S10H21VO3 [P21] by ML-r2SCAN+rVV10 -> hole DOS effective mass 7.3 m₀